Properties predicted by machine learning for materials that may not exist:

ML-r²SCAN+U run on BaCu(PO₄)F₂ (P2₁/c), at 300 K finished: percent of heat-carrying phonon scattering due to four-phonon processes = 15
ML-r²SCAN run on Ba₂Y₄CuPtO₁₀ (Cmmm), at 300 K finished: percent of heat-carrying phonon scattering due to four-phonon processes = 9
ML-r²SCAN+rVV10 run on NdAs₂AuO₇ (P31m), at 300 K finished: percent of heat-carrying phonon scattering due to four-phonon processes = 26
ML-r²SCAN+rVV10 run on ZrP₂S₇ (Fddd), at 300 K finished: percent of heat-carrying phonon scattering due to four-phonon processes = 7
ML-r²SCAN run on ordered Rb₀.₅Na₁.₅Si₃O₇ (P1), at 300 K finished: percent of heat-carrying phonon scattering due to four-phonon processes = 18
ML-r²SCAN run on Cu₂CdGeTe₂Se₂ (C2), at 300 K finished: percent of heat-carrying phonon scattering due to four-phonon processes = 15
ML-r²SCAN run on Pu₄Ti₃Si₉O₃₂ (P1̄), at 300 K finished: percent of heat-carrying phonon scattering due to four-phonon processes = 10
ML-r²SCAN run on SrZnO₂ (Cmcm), at 300 K finished: percent of heat-carrying phonon scattering due to four-phonon processes = 9
ML-r²SCAN run on Ca₄PbTe₅ (I4/m), at 300 K finished: percent of heat-carrying phonon scattering due to four-phonon processes = 15
ML-r²SCAN run on FeAlS₂ (Cmce), at 300 K finished: percent of heat-carrying phonon scattering due to four-phonon processes = 10
ML-r²SCAN+rVV10 run on LaScBi₂Te₄S₂ (P1̄), at 300 K finished: percent of heat-carrying phonon scattering due to four-phonon processes = 11
ML-r²SCAN run on ordered Mg₀.₅Zn₀.₅S (I4̄2d), at 300 K finished: percent of heat-carrying phonon scattering due to four-phonon processes = 9
ML-r²SCAN+rVV10 run on Ba₆SeTe₅ (C2/m), at 300 K finished: percent of heat-carrying phonon scattering due to four-phonon processes = 13
ML-r²SCAN run on LiTm₄Nb₁₃SiO₄₁ (Pnma), at 300 K finished: percent of heat-carrying phonon scattering due to four-phonon processes = 9
ML-r²SCAN run on Cr₃NiHg₂O₁₂ (Cmcm), at 300 K finished: percent of heat-carrying phonon scattering due to four-phonon processes = 25
ML-r²SCAN+rVV10 run on Rb₂ZrS₃ (Cmcm), at 300 K finished: percent of heat-carrying phonon scattering due to four-phonon processes = 26
ML-r²SCAN run on Be₃Cr₄Cd₃S₁₂ (P2₁), at 300 K finished: percent of heat-carrying phonon scattering due to four-phonon processes = 5.2
ML-r²SCAN+rVV10 run on Ca3Al2P4 (Pnnm), at 300 K finished: percent of heat-carrying phonon scattering due to four-phonon processes = 6
ML-r²SCAN run on ordered MgSn₀.₄Ge₀.₆O₂ (P4̄m2), at 300 K finished: percent of heat-carrying phonon scattering due to four-phonon processes = 7
ML-r²SCAN run on CuBe2GaS4 (I-4), at 300 K finished: percent of heat-carrying phonon scattering due to four-phonon processes = 7
ML-r²SCAN run on Ca₃Sc₂P₄ (C2/c), at 300 K finished: percent of heat-carrying phonon scattering due to four-phonon processes = 9
ML-r²SCAN+rVV10 run on GaZrCl₃ (I4/mmm), at 300 K finished: percent of heat-carrying phonon scattering due to four-phonon processes = 21
ML-r²SCAN run on Sn₂Sb₂Se₆ (P2₁/c), at 300 K finished: percent of heat-carrying phonon scattering due to four-phonon processes = 12